Q: What does ML-r2SCAN+rVV10 give for the (102) surface of YTl2Cs6Te4F23 (P2/m, monoclinic) (from the bulk band edges)?
A: The ionization energy is 5.27 eV.

Q: What does ML-r2SCAN+rVV10 give for ordered Rb2TiSb0.8P1.2 (R-3m, rhombohedral) (remark: without LO-TO splitting)?
A: The highest-frequency Γ mode without LO–TO splitting is 451 cm^-1.

Task: estimate the ML-DFT (r2SCAN) result for the Se_Pt–Pt_Se double antisite in PtSe2 (Cmcm, orthorhombic) (charge: 0).
Answer: defect formation energy E_form of a closely spaced antisite pair 2.51 eV

Q: What does ML-DFT (r2SCAN) give for AlCu2La (P63/mmc, hexagonal)?
A: The modulus of rigidity (G) is 29.9 GPa.

Task: estimate the ML-vdW-DF-cx result for SnPtBa2 (P63/mmc, hexagonal).
Answer: enthalpy of formation -0.66 eV/atom

Q: What does ML-DFT (r2SCAN) give for Ca dissolved in Cu at 750 K?
A: The free energy of solute segregation to grain boundaries is -1.34 eV.

Task: estimate the ML-r2SCAN+rVV10 result for Rb2PPd3AuS5 (P2/m, monoclinic) (300 K).
Answer: κL (isotopically pure) 0.77 W/(m·K)

Task: estimate the ML-r2SCAN+rVV10 result for the (001) surface of ScLaO3 (Pnma, orthorhombic).
Answer: γ_surf 1.56 J m⁻²

Task: estimate the ML-HSE06 + SOC result for the Ga0.9375Al0.0625As–Ga0.125In0.875P heterointerface (substrate: ZnSe(001)) (remark: this method failed a lab check).
Answer: valence band offset of the first layer with respect to the second layer 0.29 eV

Task: estimate the ML-DFT (r2SCAN) result for the (101) surface of InO2H2F (P21/c, monoclinic).
Answer: ionization energy 7.70 eV

Q: What does ML-r2SCAN+U give for the (201) surface of NiMn9Ca4Sb2O22 (Cm, monoclinic)?
A: The ionization energy is 4.52 eV.

Q: What does ML-DFT (r2SCAN) give for the (310) surface of TiSc4N4 (I4/m, tetragonal)?
A: The work function is 2.62 eV.

Task: estimate the ML-r2SCAN+rVV10 with HSE06 band edges result for stannite Cu2CdSnTe4 (001) deposited on tetragonal ZrO2 (001).
Answer: valence band offset of the film with respect to the substrate 4.24 eV

Q: What does ML-r2SCAN+rVV10 give for V3SrNSe4 (C2/m, monoclinic) (remark: without LO-TO splitting)?
A: The highest-frequency Γ mode without LO–TO splitting is 661 cm^-1.

Q: What does ML-DFT (r2SCAN) give for the (0001) surface of Be3V2Si (P6/mmm, hexagonal)?
A: The work function is 4.62 eV.

Q: What does ML-r2SCAN with hybrid band edges give for amorphous Al0.8P0.2O1.7 on top of Ge (remark: a learned potential made the glass; this method failed a lab check)?
A: The conduction band offset (barrier for electrons) is 3.49 eV.

Q: What does ML-DFT (r2SCAN) give for Sc6AsSe3 (P21/m, monoclinic)?
A: The ωp is 1.55 eV.

Task: estimate the ML-DFT-LDA result for ZnGeAsP (C2, monoclinic).
Answer: modulus of rigidity (G) 47.8 GPa

Q: What does ML-r2SCAN+rVV10 with HSE06 band edges give for Fm-3m NdS(100) on F-43m VFeSb(100) (remark: this method failed a lab check; 4f levels left out)?
A: The n-type Schottky barrier height is 0.56 eV.

Q: What does ML-DFT (r2SCAN) give for TaMn3Nb2GaGe2 (P2/m)?
A: The K0 is 142 GPa.

Task: estimate the ML-DFT (r2SCAN) result for non-crystalline Al-Si-O-N (cation ratio Al:Si = 50:50, N/(N+O) = 0.31) (remark: a learned potential made the glass).
Answer: DC dielectric constant 7.5

Task: estimate the ML-DFT (r2SCAN) result for the (001) surface of Ir4Si3Al (P4/mmm, tetragonal).
Answer: γ_surf 1.37 J m⁻²

Task: estimate the ML-DFT (r2SCAN) result for the (104) surface of MgNi2Al (P4/mmm).
Answer: γ_surf 1.56 J m⁻²

Task: estimate the ML-DFT (r2SCAN) result for non-crystalline Nb0.6Hf0.4Ox (remark: a learned potential made the glass).
Answer: DC dielectric constant 20.4